1. KGaO2 (space group No. 122): ML-r²SCAN+U and HSE06 ε_ion 5
2. Mg3Hf2TiN6 (space group No. 12): ML-r2SCAN ε_ion 65
3. Mn3MoO6 (space group No. 148): ML-r²SCAN+U and HSE06 ε_ion 31
4. Cs3Y2ScSe3S3 (space group No. 2): ML-r2SCAN ε_ion 8
5. Cu2LuIn3O8 (space group No. 160): ML-r2SCAN ε_ion 10
6. Ba4Mo2ReO12 (space group No. 166): ML-r²SCAN+U and HSE06 ε_ion 26
7. Ba5(BO3)3F (space group No. 20): ML-r2SCAN ε_ion 10
8. HgSe2 (space group Pna21): ML-r2SCAN ε_ion 9
9. ordered InSb0.5P0.5 (space group No. 122): ML-r²SCAN and r²SCAN+rVV10 ε_ion 2.7
10. NaPrS2 (space group No. 141): ML-r2SCAN ε_ion 11
11. AlPSe4 (space group No. 112): ML-r²SCAN and r²SCAN+rVV10 ε_ion 1.6
12. CsVI3 (space group P63/mmc): ML-r²SCAN+U+rVV10 and HSE06 ε_ion 2.7
13. Sr7Zr(AlO3)6 (space group R-3): ML-r2SCAN ε_ion 10
14. Sc2ZnTiO6 (space group No. 14): ML-r2SCAN ε_ion 31
15. Mn6O2F13 (space group P41212): ML-r²SCAN+U and HSE06 ε_ion 4.2
16. Y2VO4(NbO4) (space group P-1): ML-r2SCAN ε_ion 10
17. Cr3MoS3O18 (space group No. 11): ML-r²SCAN and HSE06 ε_ion 4.3
18. V2O3(MoO4)2 (space group No. 15): ML-r2SCAN ε_ion 28
19. MnLa2SnO6 (space group No. 148): ML-r2SCAN ε_ion 22
20. K2Pt (space group Imm2): ML-r2SCAN ε_ion 4.0
21. YBSe3 (space group No. 40): ML-r²SCAN and r²SCAN+rVV10 ε_ion 3.8
22. AlSbO4 (space group No. 152): ML-r2SCAN ε_ion 2.6
23. FrWCl6 (space group No. 15): ML-r²SCAN+U+rVV10 and HSE06 ε_ion 3.1
24. Zn2OF2 (space group No. 137): ML-r2SCAN ε_ion 6